| formula | symmetry | case | theory | remark | result |
|---|---|---|---|---|---|
| Sn₅F₁₂ | P2₁/c | - | ML-DFT (r2SCAN) | - | ΔEf -2.53 eV/atom |
| BaCa₅Zn₆ | Cmmm | - | ML-DFT (r2SCAN) | - | estimated E_gap 0.00 eV |
| LiMoSb2O8 | Cmmm | (131) surface | ML-r²SCAN+U | - | ionization energy 6.55 eV |
| Ga₄Sb₃As | P4̄3m | manganese interstitial | an ML model of the study of a defect (r²SCAN+rVV10, against HSE06's band edges) | further charges may be stable | defect formation energy at mid-gap under the most favorable growth conditions 1.49 eV |
| lithium ditungstate | Pnma | - | ML-DFT (r2SCAN) | - | high-frequency relative permittivity 4.32 |
| V3ZnN | Cmcm | - | ML-DFT (r2SCAN) | - | ΔEf -0.63 eV/atom |
| La2ZrN2S2 | I4/mmm | - | ML-DFT (r2SCAN) | - | electron band mass 0.39 m_0 |
| CuBeO₂ | Pna2₁ | - | ML-DFT (r2SCAN) | - | electron band mass 6.8 m_0 |
| SrGaPO | P6₃mc | at a temperature of 300 K | ML-DFT (r2SCAN) | - | isotope-pure lattice thermal conductivity (LTC) 10.8 W m-1 K-1 |
| amorphous HfO₂–GaTa interface, with 2 interfacial O atoms per nm² | - | - | ML-DFT (r2SCAN) | a learned potential made the glass; this method failed a lab check | effective work function of the metal on the dielectric 4.24 eV |
| PbTiO₃–KₓAg₁₋ₓTaO₃ (x = 0.5) heterointerface, (001) orientation, at the in-plane lattice constant of La₀.₅Y₀.₅ScO₃ | - | - | an ML model of a dielectric-dependent hybrid with spin–orbit coupling | this method failed a lab check | conduction band step from PbTiO₃ to K₀.₅Ag₀.₅TaO₃ 0.31 eV |
| MgV₄ZnO₁₂ | P2 | - | ML-DFT (r2SCAN) | - | electron band mass 6.9 m_0 |
| interface between ScRh and GaN(101̄0) | - | - | ML-r²SCAN with HSE06 band edges | this method failed a lab check | n-type barrier height 0.63 eV |
| InP0.625Sb0.375/AlAs on GaSb(001) | - | - | ML-HSE06 with spin–orbit coupling | this method failed a lab check | valence band step from AlAs to InP₀.₆₂₅Sb₀.₃₇₅ 0.39 eV |
| Cr2TiTe4 | C2/m | - | ML-r²SCAN+rVV10 | - | intraband plasma frequency 1.31 eV |
| K2AgVCl6 | C2/m | - | ML-r²SCAN+U+rVV10 | - | effective mass of holes 4.6 m_0 |